# Machine-learning estimates for real and hypothetical materials (not calculations)

amorphous Dy0.8Al0.2O1.5 on 4H-SiC by ML-r2SCAN with hybrid band edges (remark: a learned potential made the glass; this method failed a lab check; 4f levels left out) → CBO (insulator − the semiconductor) 0.20 eV
Ce3TiSn4Pt4 (space group P1) by an ML model of an optimally tuned hybrid with spin-orbit coupling → predicted E_gap 0.54 eV
amorphous C59B41 oxynitride with 41% N by ML-r2SCAN with HSE06's shift (remark: a learned potential made the glass; this method failed a lab check) → predicted Tauc optical gap 4.06 eV
Ba7Fe4Hf2NiO19 (space group P-3m1) by ML-r2SCAN+U → shear modulus G 73 GPa
interface of Ge0.90625Sn0.09375 with Si0.4375Ge0.5Sn0.0625, strained to Ge (110) by ML-HSE06 + SOC (remark: this method failed a lab check) → CBO (second layer − the first layer) 0.05 eV
a-SiO2/a-HfO2 interface with ScO_x interlayer by ML-DFT-r2SCAN (remark: a learned potential made the glass; this method failed a lab check; the HfO2 is largely crystalline) → V_th shift -0.118 V
film of cubic AlP(111)A on rhombohedral Bi2Te2S(0001) by ML-r2SCAN+rVV10 with HSE06 band edges → VBO (film − the substrate) 0.26 eV
(010)-oriented C14H13PS surface (space group P21) by ML-DFT-r2SCAN → surface energy 0.03 J/m2
(010)-oriented HfIrSb surface (space group Fmmm) by ML-DFT-r2SCAN → E_vac − E_F 4.20 eV
CsCrP2Se7 (space group C2) by ML-r2SCAN+rVV10 → electron effective mass 1.62 m₀
BaO(110) with a Tl(0001) overlayer by ML-r2SCAN+rVV10 (remark: this method failed a lab check) → work of interfacial separation per unit area 0.80 J/m2
(100)-oriented Ca4N12P6S surface (space group I-43m) by ML-DFT-r2SCAN → ionization energy 4.51 eV
amorphous Zr72Y13Si7Sr8 oxide by ML-r2SCAN+rVV10 (remark: a learned potential made the glass) → mass per unit volume 5.16 g cm⁻³
amorphous Sn0.36Ga0.3In0.23Zn0.11O1.625 by ML-r2SCAN+rVV10 (remark: a learned potential made the glass) → elastic modulus (E) 119 GPa
amorphous Sb0.28Te0.45Se0.27 by ML-r2SCAN with HSE06's shift (remark: a learned potential made the glass; this method failed a lab check) → predicted Tauc optical gap 0.72 eV
(10-12)-oriented GaHf4Mg36N3 surface (space group P-3m1) by ML-RPBE → OH adsorption energy (RPBE) -1.66 eV